Estimated by a model fitted to DFT

{"formula": "Pa-3 PdSb2(110) deposited on F-43m DyNiSb(110)", "xc": "surrogate r2SCAN+rVV10", "remark": "this method failed a lab check: work of separation", "work of separation per unit area [J m⁻²]": 1.9}
{"formula": "P6/mmm LaGa2(0001) on Pnma Pt3Ge2(001)", "xc": "surrogate r2SCAN+rVV10", "work of separation per unit area [J m⁻²]": 2.8}
{"formula": "Pbcn FeAl3Si2(001) deposited on P-43n Ag3PO4(100)", "xc": "surrogate r2SCAN+rVV10", "remark": "this method failed a lab check: work of separation", "work of separation per unit area [J m⁻²]": 2.8}
{"formula": "Fm-3m Cu(110) on I-42d CaGeN2(110)", "xc": "surrogate r2SCAN+rVV10", "remark": "this method failed a lab check: work of separation", "work of separation per unit area [J m⁻²]": 2}
{"formula": "Fm-3m Cu(111) on R-3m GeSb2Te4(0001)", "xc": "surrogate r2SCAN+rVV10", "remark": "this method failed a lab check: work of separation", "work of separation per unit area [J m⁻²]": 1.1}
{"formula": "P6_3/mmc Be(10-11) deposited on P4/mcc NbTe4(100)", "xc": "surrogate r2SCAN+rVV10", "work of separation per unit area [J m⁻²]": 0.7}
{"formula": "Pm-3m TbMg(100) deposited on Pm-3m PdCu3(111)", "xc": "surrogate r2SCAN+rVV10", "work of separation per unit area [J m⁻²]": 3}
{"formula": "C2/m Sr2Ru3O10(10-1) deposited on P4mm PbTiO3(100)", "xc": "surrogate r2SCAN+rVV10", "remark": "this method failed a lab check: work of separation", "work of separation per unit area [J m⁻²]": 1.8}
{"formula": "Immm LiC(011) deposited on I-42d AgAlSe2(101)", "xc": "surrogate r2SCAN+rVV10", "work of separation per unit area [J m⁻²]": 0.6}
{"formula": "C2/c Cu6Sn5(001) deposited on P4/nmm CaHCl(001)", "xc": "surrogate r2SCAN+rVV10", "remark": "this method failed a lab check: work of separation", "work of separation per unit area [J m⁻²]": 0.3}
{"formula": "Fm-3m CoSi2(111) on I4/mcm TiSb2(110)", "xc": "surrogate r2SCAN+rVV10", "work of separation per unit area [J m⁻²]": 2}
{"formula": "P-42_1c Pd4S(001) deposited on Fm-3m NaI(100)", "xc": "surrogate r2SCAN+rVV10", "remark": "this method failed a lab check: work of separation", "work of separation per unit area [J m⁻²]": 0.9}
{"formula": "Fm-3m Co2MnGe(111) deposited on R-3m RbHoS2(11-20)", "xc": "surrogate r2SCAN+rVV10", "remark": "this method failed a lab check: work of separation", "work of separation per unit area [J m⁻²]": 1.6}
{"formula": "Pnma SrZrO3(001) deposited on P6_3/mmc WSe2(0001)", "xc": "surrogate r2SCAN+rVV10", "work of separation per unit area [J m⁻²]": 0.4}
{"formula": "Pm-3m ScPd3(100) deposited on Pnma BaCl2(001)", "xc": "surrogate r2SCAN+rVV10", "remark": "this method failed a lab check: work of separation", "work of separation per unit area [J m⁻²]": 0.9}
{"formula": "Pm-3m RbAu(110) deposited on Fm-3m K2PtCl6(110)", "xc": "surrogate r2SCAN+rVV10", "work of separation per unit area [J m⁻²]": 0.6}